{"compound": "Pd (111)/1L α-In₂Se₃ (octahedral In down) contact", "method": "ML-r²SCAN+rVV10 with HSE06 band edges", "remark": "this method failed a lab check", "electron barrier [eV]": -0.20}
{"compound": "interface of CdTe with MgSSe (81.25% Se), (110) orientation, at the in-plane lattice constant of CdTe", "method": "ML-HSE06+SOC", "remark": "this method failed a lab check", "electron barrier from the first layer into the second [eV]": 0.10}
{"compound": "tellurium monoxide (TeO)", "space_group": "#131", "method": "ML-r2SCAN", "shear modulus [GPa]": 15.3}
{"compound": "CsTl2F7", "space_group": "Cmmm", "method": "ML-r2SCAN", "hole mass [m_e]": 4.5}
{"compound": "RbPtZn2", "space_group": "R3m", "system": "(0001) surface", "method": "ML-r2SCAN", "surface energy [J/m2]": 0.28}
{"compound": "interface of BaHf₀.₇₅Ti₀.₂₅O₃ with LaAl₀.₂₅Sc₀.₇₅O₃, (001) orientation, at the in-plane lattice constant of PbHfO₃", "method": "an ML model of a dielectric-dependent hybrid+SOC", "remark": "this method failed a lab check", "electron barrier from the first layer into the second [eV]": 1.85}
{"compound": "Ba₇PdIr₈F₄₈", "space_group": "#1", "method": "ML-r2SCAN", "hole mass [m_e]": 36}
{"compound": "hexagonal La (0001) on PbO (100)", "method": "ML-r²SCAN+rVV10 with HSE06 band edges", "remark": "this method failed a lab check", "electron barrier [eV]": 0.27}